Task: estimate the ML-r²SCAN result for Sc₄CN₃ (Pm-3m, cubic).
Answer: plasma frequency 3.89 eV

Q: What does ML-r²SCAN give for Ca₂Ag₃Al₂ (C2/m, monoclinic)?
A: The plasma frequency is 4.34 eV.

Q: What does ML-r²SCAN give for Lu₂Ni₂In (P4/mbm, tetragonal)?
A: The plasma frequency is 4.11 eV.

Task: estimate the ML-r²SCAN result for ScLa₂C₄Al (R-3m, rhombohedral).
Answer: plasma frequency 2.97 eV

Q: What does ML-r²SCAN give for Y₃Pd₂Ga (P4/mmm, tetragonal)?
A: The plasma frequency is 4.64 eV.

Task: estimate the ML-r²SCAN result for Al₂₀Si₄P₁₅ (Pmma, orthorhombic).
Answer: plasma frequency 1.67 eV

Task: estimate the ML-r²SCAN result for BaRh₂Si (P6₃/mmc, hexagonal).
Answer: plasma frequency 3.80 eV

Task: estimate the ML-r²SCAN result for MgAg5Au4 (P-1).
Answer: plasma frequency 7.41 eV

Task: estimate the ML-r²SCAN result for ScMgAl2 (Cmcm).
Answer: plasma frequency 4.12 eV

Task: estimate the ML-r²SCAN result for CaTbMg₈Co₂Cu₄ (P4mm, tetragonal).
Answer: plasma frequency 3.48 eV

Task: estimate the ML-r²SCAN result for EuIrP (P2₁3, cubic).
Answer: plasma frequency 1.69 eV

Task: estimate the ML-r²SCAN result for Y₄Al₂WS₃ (R3m, rhombohedral).
Answer: plasma frequency 2.45 eV